Crystal & Space group & Functional & Estimated band gap [eV] \\
\hline
LaScN2 & P4/nmm & ML-r2SCAN meta-GGA & 0.57 \\
AlAu$_{2}$ & Cmcm & ML-r2SCAN meta-GGA & 0.00 \\
Bi1 F6 K1 Na2 & #163 & ML-r2SCAN meta-GGA & 5.49 \\
KSr3Ir6O19 & R3 & ML-r2SCAN meta-GGA & 0.00 \\
VCr$_{3}$As$_{4}$ & Pm & ML-r2SCAN meta-GGA & 0.00 \\
ZnGa$_{8}$Al$_{2}$ & P4/mmm & ML-r2SCAN meta-GGA & 0.00 \\
KAlAs & C2/c & ML-r2SCAN meta-GGA & 0.89 \\
Ge7 Hf3 Si1 U1 & #160 & ML-r2SCAN meta-GGA & 0.00 \\
Sc5Pd2N2F12 & C2/m & ML-r2SCAN meta-GGA & 0.38 \\
CaNbFe2NiSi & Cmc21 & ML-r2SCAN meta-GGA & 0.00 \\
CoGeS & P2$_{1}$3 & ML-DFT-LDA & 0.00 \\
BiGa$_{3}$N$_{4}$ & Cmc2$_{1}$ & ML-r2SCAN meta-GGA & 1.06 \\